Surrogate-model predictions for real and hypothetical materials (not simulated directly).

crystal, symmetry, method, formation energy [eV per atom]
Nb2Au, "P4/nmm, #129", ML-DFT (r2SCAN), -0.11